| Compound | Space group | Functional | Remark | Result |
|---|---|---|---|---|
| behierite (tantalum borate) | - | ML-r²SCAN | - | density 8.0 g cm⁻³ |
| NaLaSn | #216 | ML-r²SCAN | - | effective d33 along the optimum direction 3 pC/N |
| LaIr2 on InGaAs2(001) | - | ML-r2SCAN with HSE06 band edges | this method failed a lab check | EF − Ev at the interface 0.8 eV |
| SrCa4Te2 | #65 | ML-r²SCAN | - | Poisson ratio (ν) 0.26 |